compound & symmetry & system & functional & remark & result \\
\hline
ScRh$_3$/ZnTe(110) & - & - & ML-DFT-r2SCAN & - & specific interfacial energy 0.2 J/m² \\
amorphous 88.3TiO$_2$·11.7B$_2$O$_3$ & - & - & ML-r2SCAN+rVV10 & a learned potential made the glass & energy of formation from the elements -3.1 eV/atom \\
Bi$_7$Ag$_3$S$_{12}$ & Imm2 & $\mathrm{Ag_{i}}$ migration, ion charge: 1, path: the easiest & ML-HSE06 on a learned potential's paths & - & activation energy for migration 0.3 eV \\
RuSr$_3$Sb$_3$ & Cmce & - & ML-DFT-r2SCAN & - & rigidity modulus 21 GPa \\
SbAsO$_3$ & P2$_1$/c & Li interstitial ($\mathrm{Li_{i}}$) & ML-DD-RSH-CAM & further charges may be stable & charge-state transition level (+/0) referenced to the VBM 4.3 eV \\
BePtNb & Pnma & - & ML-DFT-r2SCAN & - & estimated bandgap energy 0.0 eV \\
Ac$_2$CaO$_6$ & P$\bar{3}$1m & - & ML-DFT-r2SCAN & - & optical dielectric constant 3.8 \\
amorphous SiO2/HfO2 with an oxide layer of 50% Mg and 50% Sm & - & - & ML-DFT-r2SCAN & a learned potential made the glass; this method failed a lab check; the HfO2 is largely crystalline & threshold voltage shift ΔV$_{th}$ -0.43 V \\
AgBa2Nb3O10 & P4/mmm & - & ML-DFT-HSE06 & - & estimated bandgap energy 2.2 eV \\
Nb$_4$Ta$_6$Tm$_5$N$_{20}$ & P321 & - & ML-DFT-r2SCAN & - & E$_{form}$ -1.5 eV/atom \\
Co$_3$Ni gate electrode on a-ZrO$_2$, with 2 interfacial O atoms per nm² & - & - & ML-DFT-r2SCAN & a learned potential made the glass & unrelaxed work of separation 2.3 J/m² \\
Pt$_2$BeMn$_2$Rb$_3$O$_8$ & P3$_1$21 & (0001)-oriented surface & ML-DFT-r2SCAN & - & surface formation energy 0.5 J/m² \\
LiNa$_4$Cl$_5$ & C2/m & - & ML-DFT-r2SCAN & - & estimated bandgap energy 6.2 eV \\
MoW$_7$Se$_{16}$ & P$\bar{6}$m2 & Mn substitutional on Mo (MnMo) & ML-r2SCAN+rVV10 with HSE06 band edges & further charges may be stable & charge-state transition level (+/0) referenced to the VBM 0.2 eV \\
amorphous Si92Sc8 oxynitride with 5% N & - & - & ML-DFT-r2SCAN & a learned potential made the glass & form. energy -2.8 eV/atom \\
D8m W$_5$Si$_3$(100) on a cubic GaP(110) substrate & - & - & ML-r2SCAN+rVV10 with HSE06 band edges & this method failed a lab check & n-type barrier height 1.2 eV \\